ML-r2SCAN+rVV10 gives WC(10-11) [P-6m2]/ZrW2(110) [Fd-3m] a work function of WC minus that of ZrW2 of 0.13 eV. ML-r2SCAN+rVV10 predicts that AlTi4N3(0001) [P63/mmc]/RuAl(100) [Pm-3m] has a work function of AlTi4N3 minus that of RuAl of 0.37 eV. ML-r2SCAN+rVV10 gives Ta(100) [Im-3m]/PdTe2(0001) [P-3m1] a work function of Ta minus that of PdTe2 of -0.88 eV. ML-r2SCAN+rVV10 gives Ir(111) [Fm-3m]/WN(0001) [P-6m2] a work function of Ir minus that of WN of 0.32 eV. ML-r2SCAN+rVV10 gives Fm-3m Pt(110) on Pm-3m YbHg(110) a work function of Pt minus that of YbHg of 2.16 eV. ML-r2SCAN+rVV10 predicts that HfC(100) [Fm-3m]/Hf2S(10-10) [P63/mmc] has a work function of HfC minus that of Hf2S of -0.04 eV. ML-r2SCAN+rVV10 predicts that ScS(100) [Fm-3m]/Ni2In3(10-10) [P-3m1], coincidence cell 3 has a work function of ScS minus that of Ni2In3 of -1.54 eV. ML-r2SCAN+rVV10 predicts that P3112 V6C5(0001) on Fd-3m LuIr2(100), fit 3 has a work function of V6C5 minus that of LuIr2 of 0.84 eV. ML-r2SCAN+rVV10 predicts that Ni3Sn4(100) [C2/m]/Dy(0001) [P63/mmc] has a work function of Ni3Sn4 minus that of Dy of 0.95 eV. ML-r2SCAN+rVV10 gives MoN(10-10) [P63mc]/TiAl(101) [P4/mmm] a work function of MoN minus that of TiAl of 0.05 eV. ML-r2SCAN+rVV10 predicts that I4/mmm WSi2(001) on Pm-3m BaNbO3(100) has a work function of WSi2 minus that of BaNbO3 of 2.21 eV. ML-r2SCAN+rVV10 gives HfGe2(010) [Cmcm]/NiAl(110) [Pm-3m] a work function of HfGe2 minus that of NiAl of -0.80 eV. ML-r2SCAN+rVV10 gives Pd2B(010) [Pnnm]/YGe3(010) [Cmcm] a work function of Pd2B minus that of YGe3 of 0.78 eV. ML-r2SCAN+rVV10 predicts that NiSi2(110) [Fm-3m]/Ir3Si(110) [I4/mcm] has a work function of NiSi2 minus that of Ir3Si of -0.36 eV. ML-r2SCAN+rVV10 predicts that I41md TaAs(101) on C2/m NbAs2(001) has a work function of TaAs minus that of NbAs2 of 0.71 eV. ML-r2SCAN+rVV10 predicts that ZrH2(101) [I4/mmm]/TiGa3(112) [I4/mmm] has a work function of ZrH2 minus that of TiGa3 of -0.38 eV. ML-r2SCAN+rVV10 predicts that I4/mmm SrGa4(112) on P6/mmm NbB2(0001), fit 2 has a work function of SrGa4 minus that of NbB2 of -1.02 eV. ML-r2SCAN+rVV10 gives Ti4O5(001) [I4/m]/Cu(110) [Fm-3m], coincidence cell 2 a work function of Ti4O5 minus that of Cu of -2.50 eV. ML-r2SCAN+rVV10 predicts that Y5Ge3(0001) [P63/mcm]/Nb3Te4(10-10) [P63/m] has a work function of Y5Ge3 minus that of Nb3Te4 of -1.40 eV. ML-r2SCAN+rVV10 gives NbGe2(10-10) [P6222]/PaN(110) [Fm-3m] a work function of NbGe2 minus that of PaN of 1.20 eV. ML-r2SCAN+rVV10 gives Mo(111) [Im-3m]/NiAl(111) [Pm-3m], coincidence cell 3 a work function of Mo minus that of NiAl of -0.44 eV. ML-r2SCAN+rVV10 predicts that AcH2(111) [Fm-3m]/ZrSiSe(001) [P4/nmm] has a work function of AcH2 minus that of ZrSiSe of -2.39 eV. ML-r2SCAN+rVV10 gives NbRu(110) [P4/mmm]/Nb2C(100) [Pnma] a work function of NbRu minus that of Nb2C of 0.95 eV. ML-r2SCAN+rVV10 gives Pm-3m FeCo(110) on Pnma GeSi(001), fit 4 a work function of FeCo minus that of GeSi of 0.54 eV.